Machine-learning estimates, not calculations

P4/mbm V3B2(100) on C2/m TaSb2(20-1) by surrogate r²SCAN+rVV10 → W_sep 3 J m⁻²
P4/mmm FePt(101) on I4/mmm TiAl3(101) by surrogate r²SCAN+rVV10 → W_sep 3.9 J m⁻²
CuAl (101̄)/erbium arsenide (100) interface by surrogate r²SCAN+rVV10 → W_sep 1.7 J m⁻²
Ni₃Sn₄ (001)/indium monotelluride (111) interface by surrogate r²SCAN+rVV10 → W_sep 1.3 J m⁻²
Pd₃Te₂ (010)/Hf₃Si₂ (111) interface by surrogate r²SCAN+rVV10 → W_sep 3.1 J m⁻²
lithium triborate (100)/manganese dioxide (100) interface by surrogate r²SCAN+rVV10 → W_sep 1.3 J m⁻²
CoAl(110) on Sr-ended SrZrO3(010) (orthorhombic perovskite structure) by surrogate r²SCAN+rVV10 (remark: this method failed a lab check: a work of adhesion's change between two substrates) → W_sep 1 J m⁻²
TbMg (110)/cubic zinc sulfide (110) interface by surrogate r²SCAN+rVV10 (remark: this method failed a lab check: work of separation) → W_sep 1.9 J m⁻²
Pm (0001)/cobalt aluminide (110) interface by surrogate r²SCAN+rVV10 → W_sep 3.2 J m⁻²
strontium (0001)/platinum silicide (101) interface by surrogate r²SCAN+rVV10 → W_sep 2.6 J m⁻²
P63/mmc TiSe(10-10) on I-42m Ag2ZnSnS4(001) by surrogate r²SCAN+rVV10 (remark: this method failed a lab check: work of separation) → W_sep 0.4 J m⁻²
niobium diboride (101̄1)/SrAs (101̄0) interface by surrogate r²SCAN+rVV10 (remark: this method failed a lab check: work of separation) → W_sep 1.7 J m⁻²
ditellurium pentoxide (001)/rhombohedral germanium telluride (112̄0) interface by surrogate r²SCAN+rVV10 → W_sep 0.7 J m⁻²
tantalum nitride (101̄1) [P6̄m2]/yttrium tetraboride (100) interface by surrogate r²SCAN+rVV10 → W_sep 3.8 J m⁻²
P4/nmm InBi(001) on I4/mmm Pt2Si(101) by surrogate r²SCAN+rVV10 → W_sep 1.3 J m⁻²
niobium (110)/indium vanadate (010) interface by surrogate r²SCAN+rVV10 (remark: this method failed a lab check: work of separation) → W_sep 2.9 J m⁻²
Pnma Ir3Si4(100) on Cmcm SnSe(010) by surrogate r²SCAN+rVV10 (remark: this method failed a lab check: work of separation) → W_sep 1 J m⁻²
Cu₃Sn (100)/lutetium phosphate (100) interface by surrogate r²SCAN+rVV10 (remark: this method failed a lab check: work of separation) → W_sep 0.4 J m⁻²
ScRh₃ (100)/Pd₂₀Te₇ (011̄2) interface by surrogate r²SCAN+rVV10 → W_sep 3.4 J m⁻²
Ce(111) on LaAlO3(10−14) (rhombohedral perovskite structure) by surrogate r²SCAN+rVV10 (remark: this method failed a lab check: a work of adhesion's change between two substrates) → W_sep 1.9 J m⁻²
Pm-3m YPd3(100) on P-62m CaP(10-10) by surrogate r²SCAN+rVV10 (remark: this method failed a lab check: work of separation) → W_sep 2.5 J m⁻²
Fm-3m Th(100) on Imm2 SrSi6N8(010) by surrogate r²SCAN+rVV10 (remark: this method failed a lab check: work of separation) → W_sep 2.4 J m⁻²
trinickel silicide (100)/nickel ditelluride (0001) interface by surrogate r²SCAN+rVV10 → W_sep 2.6 J m⁻²
nickel antimonide (101̄1)/Sc₅Si₃ (101̄0) interface by surrogate r²SCAN+rVV10 → W_sep 3.2 J m⁻²
F-43m AlSb(111)A on R-3m RbTbSe2(0001) by surrogate r²SCAN+rVV10 → W_sep 0.3 J m⁻²
yttrium dodecaboride (111)/zirconium ditelluride (0001) interface by surrogate r²SCAN+rVV10 → W_sep 0.5 J m⁻²
YCu₅ (101̄0)/strontium chloride (110) interface by surrogate r²SCAN+rVV10 (remark: this method failed a lab check: work of separation) → W_sep 0.9 J m⁻²
Rh(001) on Al-ended AlB2(0001) (aluminium diboride structure) by surrogate r²SCAN+rVV10 (remark: this method has passed no lab check, and failed one on pairs that react) → W_sep 5.9 J m⁻²
tantalum phosphide (101)/iron diselenide (101) interface by surrogate r²SCAN+rVV10 (remark: this method failed a lab check: work of separation) → W_sep 1.5 J m⁻²
YPt₂ (110)/AlTi₄N₃ (0001) interface by surrogate r²SCAN+rVV10 → W_sep 4.6 J m⁻²
Cmcm Al2TiO5(010) on P63/mmc MoTe2(0001) by surrogate r²SCAN+rVV10 → W_sep 0.4 J m⁻²
MgAu (111)/Co₂MnSi (110) interface by surrogate r²SCAN+rVV10 → W_sep 2.4 J m⁻²